# Machine-learning estimates for materials that may not exist (not calculations)

Calculations on H4 K1 Li1 N2 (Pnma) with ML-hybrid DFT (HSE06) yield an electronic contribution to the dielectric constant of 2.54.